Rough figures, taken from calculations and perturbed at random.

With the approximate r²SCAN (Ansatz, on VASP's structure, spin orbit: False) functional, the segregation energy E_seg from the bulk for a-Pt0.50Si0.50/Si (contact sample 1, dopant: Sb_Si, plane 5, site 1, NN: 4 Si) works out to about -0.47 eV.
This section concerns Si-site S at the junction of amorphous Ti0.50Si0.50 with Si (sample no. 11, layer 1, site no. 3, local environment: 6 Ti, 2 Si), whose segregation energy E_seg from the bulk in approximate r²SCAN (VASP, unrelaxed, k points: 2) is about -1.82 eV.
The approximate r²SCAN (VASP, relaxed, force limit: 0.01, spin orbit: False) value of the segregation energy E_seg from the bulk for wide sample 8 of the a-Ti0.50(Si,Ge)0.50/Si0.5Ge0.5 interface with the Ge atom at film site 4 replaced by Sb (coordination shell of 1 Ti, 3 Ge and 1 Si) is about -1.33 eV.
System: the C_Si defect coordinated to 1 Ge and 3 Si at site 1 in plane 4 of Si0.5Ge0.5/a-Ti0.33(Si,Ge)0.67 junction sample 4; functional: approximate r²SCAN (VASP, relaxed); segregation energy E_seg from the bulk: about 0.37 eV.
The value we adopt for the approximate r²SCAN (Ansatz, on VASP's structure) segregation energy E_seg from the bulk of the S-doped a-Ti0.62(Si,Ge)0.38/Si0.5Ge0.5 contact (sample 4, dopant on Ge site 3 in plane 3, with 3 Ge and 1 Si neighbors) is about -0.8 eV.
Q: What is the approximate r²SCAN (Ansatz, on VASP's structure, k points: 4) segregation energy E_seg from the bulk for Al for Si in plane 1 (site 2, with 1 Ti, 2 Ge and 2 Si as neighbours) at a contact of amorphous Ti0.33(Si,Ge)0.67 on Si0.5Ge0.5, sample 2? A: -0.44 eV.
The segregation energy E_seg from the bulk for the gallium dopant replacing silicon at film site 1, next to 2 Ti and 4 Si atoms, in sample 6 of an amorphous Ti0.50Si0.50 contact to silicon, according to approximate r²SCAN (Ansatz, on VASP's structure), is -0.88 eV.
The approximate HSE06 (VASP, unrelaxed, k points: 2) result for the segregation energy E_seg from the bulk of P for Si in plane 2 (site 2, with 4 Si as neighbours) at a contact of amorphous Ni0.50Si0.50 on Si, sample 2 is -0.76 eV.
Q: What is the approximate HSE06+SOC segregation energy E_seg from the bulk for a-Co0.50Si0.50/Si (contact sample 2, dopant: P_Si, plane 2, site 1, NN: 4 Si)? A: about -0.92 eV.
Within the approximate HSE06+SOC approximation, the segregation energy E_seg from the bulk for the B_Ge substitutional defect with 4 Ti, 2 Ge and 1 Si nearest neighbors at site 3 in plane 1 of Si0.5Ge0.5/a-Ti0.50(Si,Ge)0.50 interface sample 4 takes the value about -0.68 eV.
For the Al_Ge substitutional defect with 1 Ti, 3 Ge and 1 Si nearest neighbors at site 4 in plane 2 of Si0.5Ge0.5/a-Ti0.33(Si,Ge)0.67 interface sample 4, the segregation energy E_seg from the bulk expected from approximate HSE06 (VASP, unrelaxed) is -1.20 eV.
Our approximate r²SCAN (VASP, relaxed, force limit: 0.01, spin orbit: False) estimate of the segregation energy E_seg from the bulk for a-Mo0.33Si0.67/Si (contact sample 4, dopant: Sb_Si, plane 2, site 1, NN: 4 Si) is -0.72 eV.
For a-Ti0.50Si0.50/Si (contact sample 11, dopant: Ga_Si, plane 4, site 1, NN: 4 Si), the approximate r²SCAN (VASP, relaxed, k points: 4, spin orbit: False) segregation energy E_seg from the bulk is about -1.10 eV.
Next is wide sample 4 of the a-Ti0.50(Si,Ge)0.50/Si0.5Ge0.5 interface with the Ge atom at film site 15 replaced by In (coordination shell of 5 Ti, 2 Ge and 2 Si), where approximate HSE06+SOC puts the segregation energy E_seg from the bulk at about -0.49 eV.
For the segregation energy E_seg from the bulk for a-Ti0.50Si0.50/Si (contact sample 26, dopant: B_Si, plane 5, site 1, NN: 4 Si), the approximate r²SCAN (VASP, relaxed) value is about -0.45 eV.
If you need the segregation energy E_seg from the bulk for the Ge-site As impurity in the a-Ti0.62(Si,Ge)0.38 contact layer on Si0.5Ge0.5 (sample 1, site 7, coordination shell: 8 Ti, 1 Si), approximate r²SCAN (VASP, relaxed) gives -1.20 eV.
The approximate r²SCAN (VASP, relaxed, spin orbit: False) number for the segregation energy E_seg from the bulk of In for Si in plane 2 (site 4, with 3 Ti and 2 Si as neighbours) at a contact of amorphous Ti0.50Si0.50 on Si, sample 11 is -2.0 eV.
Entry for the P_Si defect coordinated to 2 Ge and 2 Si at site 1 in plane 3 of Si0.5Ge0.5/a-Ti0.50(Si,Ge)0.50 junction sample 1: approximate r²SCAN (VASP, unrelaxed) segregation energy E_seg from the bulk = about -0.41 eV.
